Compound & Space group & System & Theory & Remark & Result \\
\hline
Ca6In5Al & Cmmm & (201) surface & an ML model of the study of adsorption in HSE06+D4 (starting from r²SCAN's structures) & - & ΔE_ads of H (HSE06-D4) -0.59 eV \\
monoclinic Ga₂IrCa₂ & C2/c & - & ML-r2SCAN & - & formation energy -0.63 eV atom⁻¹ \\
monoclinic CoTiMg₄ & C2/m & - & ML-r2SCAN & - & B0 53 GPa \\
amorphous Al₀.₈₆Hf₀.₀₉Sr₀.₀₅O₁.₅₂ & - & - & ML-r²SCAN+rVV10 & a learned potential made the glass & formation energy per atom (E_form) -3.28 eV atom⁻¹ \\